Machine-learning estimates, not calculations

We ran estimated r2SCAN+rVV10 on CdS(110) [F-43m] with a Ba₃P₄(110) [Fdd2] overlayer and found that its ideal work of separation (W_sep) is 0.7 J/m^2.
We ran estimated r2SCAN+rVV10 on AgAlTe₂(101) [I-42d] with a ZrTe₃(10-1) [P2₁/m] overlayer (remark: this method failed a lab check: work of separation) and found that its ideal work of separation (W_sep) is 0.4 J/m^2.
We ran estimated r2SCAN+rVV10 on Rb₂PtC₂(10-10) [P-3m1] with a LiGa(111) [Fd-3m] overlayer (remark: this method failed a lab check: work of separation) and found that its ideal work of separation (W_sep) is 0.3 J/m^2.
We ran estimated r2SCAN+rVV10 on HfSiO₄(110) [I4₁/amd] with a Sn(110) [I4₁/amd] overlayer (remark: this method failed a lab check: work of separation) and found that its ideal work of separation (W_sep) is 0.4 J/m^2.
We ran estimated r2SCAN+rVV10 on YIr₂(110) [Fd-3m] with a Ti₅Al₂C₃(0001) [R-3m] overlayer and found that its ideal work of separation (W_sep) is 4.8 J/m^2.
When Li(110) in contact with TiO₂(101) (anatase structure) is calculated with estimated r2SCAN+rVV10 (remark: this method failed a lab check: a work of adhesion's change between two substrates), the separation work is 2.1 J/m^2.
We ran estimated r2SCAN+rVV10 on P63/mmc PdTe(0001) on I4/mmm Li2CN2(100) (remark: this method failed a lab check: work of separation) and found that its ideal work of separation (W_sep) is 0.4 J/m^2.
We ran estimated r2SCAN+rVV10 on P-6m2 TaN(11-20) on I4/mmm ZrH2(101) and found that its ideal work of separation (W_sep) is 3.3 J/m^2.
We ran estimated r2SCAN+rVV10 on P4/mmm PdHg(111) on R-3m Bi2Te3(0001) (remark: this method failed a lab check: work of separation) and found that its ideal work of separation (W_sep) is 0.9 J/m^2.
When Fd-3m Bi2Ir2O7(110) on Pm-3n Nb3Ge(110) is calculated with estimated r2SCAN+rVV10, the ideal work of separation (W_sep) is 5.1 J/m^2.
When Pt₂Ge₃(100) [Pnma] with a MoSi₂(110) [I4/mmm] overlayer is calculated with estimated r2SCAN+rVV10, the ideal work of separation (W_sep) is 3.1 J/m^2.
We ran estimated r2SCAN+rVV10 on Fm-3m ErSb(100) on P63/mmc Co(10-11) and found that its ideal work of separation (W_sep) is 2.4 J/m^2.